Machine-learning estimates, not calculations

| Compound | Symmetry | Case | Method | Result |
|---|---|---|---|---|
| beta-Ga2O3 | C2/m | Sb on Ga's site next to interstitial H | ML-predicted HSE06 | pairing energy (positive means attraction) for Sb(Ga) (q = +2) + H(i) (q = +1) ⇌ (Sb(Ga)–H(i)) (q = +3) -0.71 eV |
| InGaZnO4 | P2/m | Fe on In's site next to Zn on O's site, an ordered alloy | surrogate HSE06 | pairing energy (positive means attraction) for Fe(In) (q = 0) + Zn(O) (q = +3) ⇌ (Fe(In)–Zn(O)) (q = +3) 1.5 eV |
| GaN (gallium nitride) | - | arsenic-fluorine pair (AsN–FN) | surrogate HSE06 | pairing energy (positive means attraction) for As(N) (q = 0) + F(N) (q = +2) ⇌ (As(N)–F(N)) (q = +2) 0.21 eV |
| sinoite (Si2N2O) | - | interstitial sodium paired with interstitial vanadium | surrogate HSE06 | pairing energy (positive means attraction) for Na(i) (q = +1) + vanadium(i) (q = +2) ⇌ (Na(i)–vanadium(i)) (q = +3) -1.03 eV |